A fitted model's guesses for known or invented materials.

a-Si₀.₅₃La₀.₄Ca₀.₀₇O₁.₇₃ by ML-r2SCAN+rVV10 (remark: a learned potential made the glass) → energy of formation -3.4 eV per atom
amorphous In9Te91 by ML-r2SCAN+rVV10 (remark: a learned potential made the glass) → energy of formation 0.0 eV per atom
a-Si₀.₆₁Ge₀.₃Y₀.₀₉O₁.₉₅₅ by ML-r2SCAN+rVV10 (remark: a learned potential made the glass) → energy of formation -2.6 eV per atom
amorphous Si88P8Sr4 oxide by ML-r2SCAN+rVV10 (remark: a learned potential made the glass) → energy of formation -2.9 eV per atom
a-Zr₀.₁₃Sb₀.₁₉P₀.₅₉S₀.₀₉ by ML-r2SCAN+rVV10 (remark: a learned potential made the glass) → energy of formation -0.3 eV per atom
a-SiBaOxNy (Si:Ba = 83:17, O:N = 45:55) by ML-r2SCAN+rVV10 (remark: a learned potential made the glass) → energy of formation -1.9 eV per atom
amorphous As4Sb3S93 by ML-r2SCAN+rVV10 (remark: a learned potential made the glass) → energy of formation 0.0 eV per atom
amorphous Si48N52 at 2.581 g/cm³ by ML-r2SCAN+rVV10 (remark: a learned potential made the glass) → energy of formation -0.9 eV per atom